Machine-learning estimates, not calculations

When cubic tantalum carbide (100) deposited on tetragonal iron platinum (101) is calculated with ML-estimated r²SCAN+rVV10, the work of separation is 2.59 J/m².